Estimates for ideal, clean interfaces

tetragonal ZrAl3 (101) deposited on cubic NiAl (110)
functional: ML-estimated r²SCAN+rVV10
work of separation: 2.8 J/m²